Estimates for ideal, clean interfaces

{"compound": "Im-3m Li(100) on Fm-3m NaBr(100)", "method": "estimated r2SCAN+rVV10", "remark": "this method failed a lab check: work of separation", "work of separation [J/m²]": 0.29}
{"compound": "interface between Ag(001) and NiGe(011)", "method": "estimated r2SCAN+rVV10", "remark": "this method has passed no lab check, and failed one on pairs that react", "work of separation [J/m²]": 1.96}
{"compound": "hexagonal Ti3Al(10-10)/hexagonal Hf(0001) interface", "method": "estimated r2SCAN+rVV10", "work of separation [J/m²]": 4.16}
{"compound": "cubic NdSb(100)/cubic ScPt(110) interface", "method": "estimated r2SCAN+rVV10", "work of separation [J/m²]": 1.48}
{"compound": "P-3m1 La2O3(0001) on F-43m GaAs(110)", "method": "estimated r2SCAN+rVV10", "work of separation [J/m²]": 0.83}
{"compound": "cubic SrMg(100)/cubic TbZn(111) interface", "method": "estimated r2SCAN+rVV10", "work of separation [J/m²]": 1.74}
{"compound": "cubic Cu(100)/hexagonal Ti3Se4(11-20) interface", "method": "estimated r2SCAN+rVV10", "work of separation [J/m²]": 1.09}
{"compound": "Ia-3 Dy2O3(110) on R-3c LaAlO3(10-14)", "method": "estimated r2SCAN+rVV10", "work of separation [J/m²]": 2.18}
{"compound": "cubic Rb2Se(110)/orthorhombic NdScO3(100) interface", "method": "estimated r2SCAN+rVV10", "work of separation [J/m²]": 0.84}
{"compound": "P63/mmc K3P(10-10) on Fm-3m BaF2(111)", "method": "estimated r2SCAN+rVV10", "work of separation [J/m²]": 0.23}
{"compound": "Pm-3n Nb3Sn(110) on C2/c LuNbO4(010)", "method": "estimated r2SCAN+rVV10", "remark": "this method failed a lab check: work of separation", "work of separation [J/m²]": 1.6}
{"compound": "tetragonal TiAl3(101)/cubic PdCu3(100) interface", "method": "estimated r2SCAN+rVV10", "work of separation [J/m²]": 3.65}
{"compound": "cubic YbHg(111)/cubic TbTe(100) interface", "method": "estimated r2SCAN+rVV10", "work of separation [J/m²]": 1.18}
{"compound": "cubic ScPt(110)/cubic Pr2O3(110) interface", "method": "estimated r2SCAN+rVV10", "remark": "this method failed a lab check: work of separation", "work of separation [J/m²]": 1.53}
{"compound": "tetragonal Hf3Te2(001)/orthorhombic IrGe(011) interface", "method": "estimated r2SCAN+rVV10", "work of separation [J/m²]": 0.64}
{"compound": "C2/m CuAl(10-1) on P6/mmm YB2(10-10)", "method": "estimated r2SCAN+rVV10", "work of separation [J/m²]": 3.85}
{"compound": "cubic Cu3Au(111)/orthorhombic NbB(001) interface", "method": "estimated r2SCAN+rVV10", "work of separation [J/m²]": 3.51}
{"compound": "cubic La2Hf2O7(110)/orthorhombic GdGaO3(100) interface", "method": "estimated r2SCAN+rVV10", "work of separation [J/m²]": 1.33}
{"compound": "TiO2(101) (P4_2/mnm)/monoclinic CaGa4O7(100) interface", "method": "estimated r2SCAN+rVV10", "work of separation [J/m²]": 2.09}
{"compound": "orthorhombic ScGe2(010)/cubic FeSi(100) interface", "method": "estimated r2SCAN+rVV10", "remark": "this method failed a lab check: work of separation", "work of separation [J/m²]": 3.11}
{"compound": "cubic Li(110)/cubic TiRu(111) interface", "method": "estimated r2SCAN+rVV10", "work of separation [J/m²]": 2.59}
{"compound": "orthorhombic Ni2Ge(100)/orthorhombic TaB(010) interface", "method": "estimated r2SCAN+rVV10", "work of separation [J/m²]": 4.56}
{"compound": "P-6m2 WN(10-10) on R-3m RbHoSe2(10-11)", "method": "estimated r2SCAN+rVV10", "remark": "this method failed a lab check: work of separation", "work of separation [J/m²]": 0.34}
{"compound": "P21/c Pt5Se4(001) on Pnma Pd3B(001)", "method": "estimated r2SCAN+rVV10", "work of separation [J/m²]": 1.69}
{"compound": "hexagonal NbAu2(11-20)/hexagonal Ni3N(0001) interface", "method": "estimated r2SCAN+rVV10", "work of separation [J/m²]": 4.2}
{"compound": "cubic Rh2P(111)/tetragonal Ti5Si4(100) interface", "method": "estimated r2SCAN+rVV10", "work of separation [J/m²]": 3.9}
{"compound": "R-3m CdCl2(0001) on Fm-3m K2PdCl6(110)", "method": "estimated r2SCAN+rVV10", "work of separation [J/m²]": 0.13}
{"compound": "orthorhombic Pd2B(110)/tetragonal ZnF2(110) interface", "method": "estimated r2SCAN+rVV10", "remark": "this method failed a lab check: work of separation", "work of separation [J/m²]": 0.89}
{"compound": "cubic Nb3Sn(110)/rhombohedral BiAlO3(11-20) interface", "method": "estimated r2SCAN+rVV10", "remark": "this method failed a lab check: work of separation", "work of separation [J/m²]": 3.93}
{"compound": "trigonal HfTe2(0001)/rhombohedral RbErO2(0001) interface", "method": "estimated r2SCAN+rVV10", "remark": "this method failed a lab check: work of separation", "work of separation [J/m²]": 0.33}
{"compound": "cubic RuAl(100)/monoclinic As2Te3(001) interface", "method": "estimated r2SCAN+rVV10", "remark": "this method failed a lab check: work of separation", "work of separation [J/m²]": 3.98}
{"compound": "cubic Li3Sb(110)/cubic TlBr(110) interface", "method": "estimated r2SCAN+rVV10", "work of separation [J/m²]": 0.73}